Estimated by a model fitted to DFT

{"formula": "hexagonal Nb3Se4(11-20) on top of cubic LaSn3(111)", "xc": "ML-estimated r2SCAN+rVV10", "work of separation W_sep [J/m^2]": 0.91}
{"formula": "P63/mmc Ta3AlC2(0001) on Fd-3m YPt2(110)", "xc": "ML-estimated r2SCAN+rVV10", "work of separation W_sep [J/m^2]": 4.37}
{"formula": "orthorhombic Sr3As4(010) on top of orthorhombic SrCO3(001)", "xc": "ML-estimated r2SCAN+rVV10", "work of separation W_sep [J/m^2]": 0.55}
{"formula": "orthorhombic Ni2Si(001) on top of rhombohedral PtCoO2(0001)", "xc": "ML-estimated r2SCAN+rVV10", "work of separation W_sep [J/m^2]": 5.72}
{"formula": "Cmcm TaB(010) on P-62m SrP(10-10)", "xc": "ML-estimated r2SCAN+rVV10", "remark": "this method failed a lab check: work of separation", "work of separation W_sep [J/m^2]": 2.48}
{"formula": "P-3m1 NiTe2(0001) on C2/m Sc2Si2O7(110)", "xc": "ML-estimated r2SCAN+rVV10", "remark": "this method failed a lab check: work of separation", "work of separation W_sep [J/m^2]": 0.36}
{"formula": "Pnma GeS(100) on P63/mmc CuAlO2(10-10)", "xc": "ML-estimated r2SCAN+rVV10", "work of separation W_sep [J/m^2]": 0.41}
{"formula": "interface between Au(111) and TiC(110) (rock salt structure)", "xc": "ML-estimated r2SCAN+rVV10", "remark": "this method has passed no lab check, and failed one on pairs that react", "work of separation W_sep [J/m^2]": 2.88}